Properties predicted by machine learning:

Calculations on the (101) surface of Nb4Zn6InB9Pd10 (P1) with ML-r²SCAN yield a surface energy γ of 1.63 J/m2.

With ML-r²SCAN, we obtain for the (221) surface of Ta3MoC4 (Pm-3m) a surface energy γ of 2.39 J/m2.